# Output of a DFT surrogate (not simulated directly)

Formula, Theory, Remark, Interface separation energy [J/m²]
Hf(0001) on a CoSi(110) substrate, ML-r2SCAN+rVV10, this method failed a lab check, 4.09
RuAl(110) on a PbF2(111) substrate, ML-r2SCAN+rVV10, this method failed a lab check, 0.87
Ir(001) on a layered boron nitride-structured BN(0001) substrate, ML-r2SCAN+rVV10, this method failed a lab check, 0.54
TiN(001) on a polar orthorhombic hafnia-structured ZrO2(110) substrate, ML-r2SCAN+rVV10, this method failed a lab check, 1.50
Ta(110) on a BaF2(111) substrate, ML-r2SCAN+rVV10, this method failed a lab check, 0.71
Fe(110) on a WSi2(001) substrate, ML-r2SCAN+rVV10, this method failed a lab check, 4.29
CuAu(101) on a corundum-structured Ga2O3(11−20) substrate, ML-r2SCAN+rVV10, this method failed a lab check, 1.05
Rh(001) on MgSiN2(010) (β-NaFeO2 structure), ML-r2SCAN+rVV10, this method failed a lab check, 2.51